Estimated by a model fitted to DFT

With ML-predicted r2SCAN+rVV10, we obtain for a tetragonal MoSi<sub>2</sub>(001)/rhombohedral RbLaO<sub>2</sub>(0001) junction (remark: this method failed a lab check: work of separation) a work of separation per unit area of 0.3 J/m².
With ML-predicted r2SCAN+rVV10, we obtain for a hexagonal Nb<sub>2</sub>AlC(0001)/orthorhombic NiSi(001) junction a work of separation per unit area of 4.3 J/m².
Calculations on a cubic LiI(100)/TiO<sub>2</sub>(100) [P4<sub>2</sub>/mnm] junction with ML-predicted r2SCAN+rVV10 yield a work of separation per unit area of 0.3 J/m².
With ML-predicted r2SCAN+rVV10, we obtain for CuPd(110) on top of lithium niobate-type LiTaO<sub>3</sub>(10−10) (remark: this method failed a lab check: a work of adhesion's change between two substrates) an interface separation energy of 1 J/m².
Calculations on a scheelite ZrGeO<sub>4</sub>(001)/t-HfO<sub>2</sub>(001) junction with ML-predicted r2SCAN+rVV10 yield a work of separation per unit area of 3.5 J/m².
With ML-predicted r2SCAN+rVV10, we obtain for a hexagonal NiSb(10-10)/cubic Nb<sub>3</sub>Ge(100) junction a work of separation per unit area of 3 J/m².
With ML-predicted r2SCAN+rVV10, we obtain for a tetragonal TaRu(101)/tetragonal SnO<sub>2</sub>(100) junction (remark: this method failed a lab check: work of separation) a work of separation per unit area of 3.4 J/m².
Calculations on an orthorhombic Au<sub>2</sub>O<sub>3</sub>(010)/monoclinic Nb<sub>2</sub>O<sub>5</sub>(100) junction with ML-predicted r2SCAN+rVV10 yield a work of separation per unit area of 1.5 J/m².
Calculations on a rhombohedral AlF<sub>3</sub>(0001)/β-BeO<sub>2</sub>H<sub>2</sub>(101) junction with ML-predicted r2SCAN+rVV10 yield a work of separation per unit area of 1.2 J/m².
Calculations on a cubic Ir<sub>3</sub>Ge<sub>7</sub>(100)/rhombohedral perovskite LaCuO<sub>3</sub>(01-12) junction with ML-predicted r2SCAN+rVV10 yield a work of separation per unit area of 3.1 J/m².
With ML-predicted r2SCAN+rVV10, we obtain for a cubic MgPd(111)/tetragonal CsAgO(110) junction (remark: this method failed a lab check: work of separation) a work of separation per unit area of 1 J/m².
Calculations on Pnnm Pd2B(101) on Fm-3m Ag(111) with ML-predicted r2SCAN+rVV10 yield a work of separation per unit area of 2.4 J/m².
With ML-predicted r2SCAN+rVV10, we obtain for a CsCl-type HoMg(110)/cubic SrN<sub>2</sub>O<sub>6</sub>(110) junction (remark: this method failed a lab check: work of separation) a work of separation per unit area of 2.8 J/m².
With ML-predicted r2SCAN+rVV10, we obtain for a cubic Laves phase ScNi<sub>2</sub>(111)/orthorhombic CaBr<sub>2</sub>(110) junction (remark: this method failed a lab check: work of separation) a work of separation per unit area of 0.7 J/m².
With ML-predicted r2SCAN+rVV10, we obtain for an orthorhombic BaPd(010)/face-centered cubic Au(110) junction a work of separation per unit area of 1.9 J/m².
Calculations on a hexagonal TaB<sub>2</sub>(10-11)/L12 Ni<sub>3</sub>Si(111) junction with ML-predicted r2SCAN+rVV10 yield a work of separation per unit area of 3.9 J/m².
With ML-predicted r2SCAN+rVV10, we obtain for P63/mmc Ta3AlC2(0001) on Fd-3m LaMg2(111) a work of separation per unit area of 3.3 J/m².
With ML-predicted r2SCAN+rVV10, we obtain for a TiO<sub>2</sub>(112) [I4<sub>1</sub>/amd]/cubic LaN(100) junction a work of separation per unit area of 1.2 J/m².
Calculations on a rhombohedral Bi(01-15)/monoclinic YNbO<sub>4</sub>(010) junction with ML-predicted r2SCAN+rVV10 (remark: this method failed a lab check: work of separation) yield a work of separation per unit area of 0.3 J/m².
Calculations on I4/mmm WSi2(001) on P63/mmc Ta4AlC3(0001) with ML-predicted r2SCAN+rVV10 yield a work of separation per unit area of 4.5 J/m².
With ML-predicted r2SCAN+rVV10, we obtain for a cubic ScB<sub>12</sub>(100)/cubic Fe<sub>4</sub>N(100) junction a work of separation per unit area of 5.5 J/m².
With ML-predicted r2SCAN+rVV10, we obtain for a tetragonal Ti<sub>5</sub>Te<sub>4</sub>(110)/rhombohedral GeSb<sub>2</sub>Te<sub>4</sub>(0001) junction (remark: this method failed a lab check: work of separation) a work of separation per unit area of 0.4 J/m².
With ML-predicted r2SCAN+rVV10, we obtain for an orthorhombic HfSi<sub>2</sub>(010)/hexagonal close-packed Lu(10-10) junction a work of separation per unit area of 3.5 J/m².
With ML-predicted r2SCAN+rVV10, we obtain for a cubic AlSb(111)A/trigonal BaMg<sub>2</sub>Bi<sub>2</sub>(0001) junction a work of separation per unit area of 0.9 J/m².